Properties predicted by machine learning for materials that may not exist

We ran ML-r2SCAN+rVV10 on La30Al3V9As9N4 (#99) and found that its Young's modulus is 84 GPa.

We ran ML-r²SCAN on Ca3O2(AsO4) (Cmc21) and found that its Young's modulus is 90 GPa.

We ran ML-r2SCAN+U on LaMn2BiF12 (#160) and found that its Young's modulus is 47 GPa.

When VRuP2 (#26) is calculated with ML-r²SCAN, the Young's modulus is 274 GPa.